Surrogate-model predictions

[ML-r2SCAN+rVV10] cubic SrMg(100) covered by tetragonal Ta2B(001): ideal work of separation = 2.58 J/m2
[ML-r2SCAN+rVV10] cubic Mo3Ge(100) covered by cubic ScRh3(100): ideal work of separation = 5.31 J/m2
[ML-r2SCAN+rVV10] cubic Si(100) covered by hexagonal MnAs(10-10) (remark: this method failed a lab check: work of separation): ideal work of separation = 1.92 J/m2
[ML-r2SCAN+rVV10] P63/mmc Zr2InN(0001) on P63/mmc Ti2AlN(0001): ideal work of separation = 4.21 J/m2
[ML-r2SCAN+rVV10] I41/amd HfSiO4(101) on I-42m Cu2WS4(001): ideal work of separation = 0.38 J/m2
[ML-r2SCAN+rVV10] rhombohedral La4Ti3O12(01-12) covered by tetragonal MoO2(100) (remark: this method failed a lab check: work of separation): ideal work of separation = 1.01 J/m2
[ML-r2SCAN+rVV10] cubic ScN(100) covered by monoclinic ZrTe3(001) (remark: this method failed a lab check: work of separation): ideal work of separation = 0.56 J/m2
[ML-r2SCAN+rVV10] trigonal HfTe2(0001) covered by orthorhombic Ag3Sn(100): ideal work of separation = 0.55 J/m2